Estimates, from a fitted model

For each compound: ML-estimated highest optical phonon frequency [cm-1]; ML-estimated shear modulus [GPa]
Zr0.9Hf0.1Br3.1, 269 9.0
Na2PrSi2, 367 28.8
GaLi2KN2, 670 52
GaAlTeSe2, 404 18.7
H2RuO3, 2107 47.5
Sr9In2As6O27, 907 39.5
C6Ca0.4Dy0.6, 1700 91
Ga2SrSb2, 223 27.9
InSbS3, 331 18.4
CeTe2S6 [P21/c], 412 14.3
LaO4Br [Pcca], 788 28.7
Bi0.07Se0.93, 269 10.0
RbIF6, 569 8.0
Ag3FeP2O8, 1103 29.2
LaTe0.99Se0.01, 151 22.0
In0.4Al0.6As, 368 36.0